Crystal  Method  n-type barrier height [eV]
TiAl(101)–Sr-terminated SrSnO3(010) interface  ML-r²SCAN+rVV10 with HSE06 band edges  -0.21
Ir(001)–TiO2-terminated SrTiO3(001) interface  ML-r²SCAN+rVV10 with HSE06 band edges  0.69
Au(111)–Bi2O3(010) interface  ML-r²SCAN+rVV10 with HSE06 band edges  1.80
Tl(0001)–Sn-terminated SrSnO3(010) interface  ML-r²SCAN+rVV10 with HSE06 band edges  0.67
Rh(111)–LiGaO2(100) interface  ML-r²SCAN+rVV10 with HSE06 band edges  2.04
Pd(001) on SnO(001) (litharge structure)  ML-r²SCAN+rVV10 with HSE06 band edges  0.01
Re(0001)–LaOBr(001) interface  ML-r²SCAN+rVV10 with HSE06 band edges  1.42
Nb(110)–Y2Si2O7(110) interface  ML-r²SCAN+rVV10 with HSE06 band edges  1.79
Ag(111)–α-cristobalite-structured SiO2(111) interface  ML-r²SCAN+rVV10 with HSE06 band edges  4.79
Co(0001)–brookite-structured TiO2(001) interface  ML-r²SCAN+rVV10 with HSE06 band edges  0.63
Mo(110)–LaInO3(100) interface  ML-r²SCAN+rVV10 with HSE06 band edges  0.76
Pt3Sn(111) on Al2O3(01−12) (corundum structure)  ML-r²SCAN+rVV10 with HSE06 band edges  4.56
Tl(0001)–Sn-terminated CaSnO3(010) interface  ML-r²SCAN+rVV10 with HSE06 band edges  1.14
Li(110)–Y2SiO5(001) interface  ML-r²SCAN+rVV10 with HSE06 band edges  1.70
Ta(110)–Sc2Si2O7(110) interface  ML-r²SCAN+rVV10 with HSE06 band edges  1.60
Ir(001)–BeAl2O4(101) interface  ML-r²SCAN+rVV10 with HSE06 band edges  4.94
Bi(0001)–corundum-structured In2O3(0001) interface  ML-r²SCAN+rVV10 with HSE06 band edges  -0.01
Sn(100)–HfGeO4(001) interface  ML-r²SCAN+rVV10 with HSE06 band edges  1.59
Cd(0001)–LiGaO2(010) interface  ML-r²SCAN+rVV10 with HSE06 band edges  1.54
Pt(111)–V2O5(001) interface  ML-r²SCAN+rVV10 with HSE06 band edges  0.50
TiN(001)–baddeleyite-structured HfO2(001) interface  ML-r²SCAN+rVV10 with HSE06 band edges  1.23
Ag(111)–Y2Si2O7(111) interface  ML-r²SCAN+rVV10 with HSE06 band edges  2.66
Ag(111)–YTaO4(−111) interface  ML-r²SCAN+rVV10 with HSE06 band edges  1.72
Be(0001)–Zr-terminated CaZrO3(010) interface  ML-r²SCAN+rVV10 with HSE06 band edges  2.20